Estimates for ideal, clean interfaces

formula	theory	remark	work of separation [J m⁻²]
ScPt (110) on top of PdSb2 (100)	surrogate r2SCAN+rVV10	-	2
CuAl2 (211) on top of V2AlC (0001)	surrogate r2SCAN+rVV10	-	4.1
Cu2S (100) on top of SrF2 (110)	surrogate r2SCAN+rVV10	-	0.4
β-Co (111) on top of TiSi2 (010) (Cmcm)	surrogate r2SCAN+rVV10	-	4.6
TbVO4 (100) on top of BaSiF6 (11-20)	surrogate r2SCAN+rVV10	-	0.5
Cu (111) on top of ZrMo2 (111)	surrogate r2SCAN+rVV10	-	3.9
Cu2GeTe3 (010) on top of YSi (111)	surrogate r2SCAN+rVV10	-	1.3
MnIr (110) on top of V2AlC (10-10)	surrogate r2SCAN+rVV10	-	3.2
Pt3Te4 (0001) on top of Y3Ge4 (001)	surrogate r2SCAN+rVV10	-	1.1
CaCl2 (010) on top of CaSe (100)	surrogate r2SCAN+rVV10	-	0.6
P63/mmc PdTe(0001) on P-3m1 PdTe2(0001)	surrogate r2SCAN+rVV10	-	1.8
LaPb3 (110) on top of Rh (111)	surrogate r2SCAN+rVV10	-	2.9
YGe3 (010) on top of LaRu2 (111)	surrogate r2SCAN+rVV10	-	2.8
Co2FeAl (110) on top of Si3Ge (112) [diamond structure (110)]	surrogate r2SCAN+rVV10	this method failed a lab check: work of separation	3.5
Sb2Te (0001) on top of Gd2BiO2 (001)	surrogate r2SCAN+rVV10	-	1.9
NdCd (100) on top of Cs2ZrCl6 (111)	surrogate r2SCAN+rVV10	this method failed a lab check: work of separation	0.5
ZrRh3 (100) on top of MoP (0001)	surrogate r2SCAN+rVV10	-	5.5
TaN (10-10) (P-6m2) on top of Sb2Se3 (100)	surrogate r2SCAN+rVV10	this method failed a lab check: work of separation	0.4
Ti5Se4 (100) on top of Sb2TeSe2 (0001)	surrogate r2SCAN+rVV10	this method failed a lab check: work of separation	0.3
Ce(001) on SiO2(001) (α-cristobalite structure)	surrogate r2SCAN+rVV10	this method failed a lab check: a work of adhesion's change between two substrates	2.9
VIr3 (111) on top of SiC2N4 (111)	surrogate r2SCAN+rVV10	this method failed a lab check: work of separation	1.6
NbFeSb (100) on top of Ba2SnO4 (001)	surrogate r2SCAN+rVV10	-	1.4
CaO (100) on top of CdP2 (100)	surrogate r2SCAN+rVV10	-	0.6
CrB4 (100) on top of NbIr3 (100)	surrogate r2SCAN+rVV10	-	5.7